Surrogate-model predictions for real and hypothetical materials

According to ML-r²SCAN with HSE06 band edges, La substituting for Ca in cubic CaO (Fm-3m, cubic) (remark: further charges may be stable) has a transition level above valence band (+1/0) of 5.31 eV.
According to ML-HSE06, Y substituting for Cd in rhombohedral CdInAsS (R3m, rhombohedral) (remark: further charges may be stable) has a transition level above valence band (+1/0) of 0.89 eV.
According to ML-HSE06, Cl substituting for O in orthorhombic PbUO4 (Pbcm, orthorhombic) (remark: further charges may be stable) has a transition level above valence band (+1/0) of 1.47 eV.
At the ML-r²SCAN with HSE06 band edges level, Rh substituting for Al in cubic AlAs (F-43m, cubic) (remark: further charges may be stable) shows a transition level above valence band (+1/0) of 0.60 eV.
According to ML-DD-RSH-CAM, Sb substituting for Se in triclinic GaSe2 (P1, triclinic) (remark: further charges may be stable) has a transition level above valence band (+1/0) of 0.92 eV.
According to ML-HSE06, I on Se's site in PtSe (P42/mbc) (remark: further charges may be stable) has a transition level above valence band (+1/0) of 1.25 eV.
According to ML-DD-RSH-CAM, a P-on-Hg antisite in hexagonal Zn2Cd3Hg5P20 (P63cm, hexagonal) (remark: further charges may be stable) has a transition level above valence band (+1/0) of 0.95 eV.
According to ML-HSE06, F substituting for Te in trigonal Mg3TeO2 (P-3m1, trigonal) (remark: further charges may be stable) has a transition level above valence band (+1/0) of 1.38 eV.